Nb2ScRb3O8 (#164); ML-DFT (r2SCAN); effective hole mass for density of states calculations 9.9 m0
Ca3Y36U2Ni34 (Im-3); ML-DFT (r2SCAN); Q_LSP (−ε′/ε″) at 633 nm 0.17